# Surrogate-model predictions

ML-r2SCAN+rVV10 run on Ca3EuI8 in R-3m, at 300 K finished: median phonon group velocity (heat-carrying modes) = 1.29 km s⁻¹
ML-r2SCAN run on YEr₃S₆ in P2₁/m, monoclinic, at 300 K finished: median phonon group velocity (heat-carrying modes) = 2.30 km s⁻¹
ML-r2SCAN run on BGa3N4 in P-43m, at 300 K finished: median phonon group velocity (heat-carrying modes) = 4.55 km s⁻¹
ML-r2SCAN run on InFe₃N₄ in Cm, monoclinic, at 300 K finished: median phonon group velocity (heat-carrying modes) = 2.92 km s⁻¹
ML-r2SCAN run on NaLiBe₂F₆ in C2/c, monoclinic, at 300 K finished: median phonon group velocity (heat-carrying modes) = 2.80 km s⁻¹
ML-r2SCAN run on Gd₃YMgNb₆O₂₂ in C2, monoclinic, at 300 K finished: median phonon group velocity (heat-carrying modes) = 2.85 km s⁻¹
ML-r2SCAN run on K₄HfSnO₆ in Pc, monoclinic, at 300 K finished: median phonon group velocity (heat-carrying modes) = 2.34 km s⁻¹
ML-r2SCAN+rVV10 run on Ca₂ZnSbAs in P2₁/m, monoclinic, at 300 K finished: median phonon group velocity (heat-carrying modes) = 2.01 km s⁻¹
ML-r2SCAN run on SrZnPSe in P-3m1, at 300 K finished: median phonon group velocity (heat-carrying modes) = 2.14 km s⁻¹
ML-r2SCAN+rVV10 run on Cs₂RbPaTe₄ in P2/m, monoclinic, at 300 K finished: median phonon group velocity (heat-carrying modes) = 1.24 km s⁻¹
ML-r2SCAN run on Hg₄P₂Ir₂S₉O in P3m1, trigonal, at 300 K finished: median phonon group velocity (heat-carrying modes) = 1.51 km s⁻¹
ML-r2SCAN run on Ag₃Cu₃P₂S₈ in P1, triclinic, at 300 K finished: median phonon group velocity (heat-carrying modes) = 1.84 km s⁻¹
ML-r2SCAN+rVV10 run on KMgAs₄ in Pm, monoclinic, at 300 K finished: median phonon group velocity (heat-carrying modes) = 1.80 km s⁻¹
ML-r2SCAN run on Fr₂BaP₂O₆ in R3̄m, rhombohedral, at 300 K finished: median phonon group velocity (heat-carrying modes) = 1.73 km s⁻¹
ML-r2SCAN run on La₄Mg₃ZnFe₄Cu₄O₂₀ in P3̄, trigonal, at 300 K finished: median phonon group velocity (heat-carrying modes) = 3.03 km s⁻¹
ML-r2SCAN+rVV10 run on InGaAlSb₃ in Imm2, orthorhombic, at 300 K finished: median phonon group velocity (heat-carrying modes) = 2.04 km s⁻¹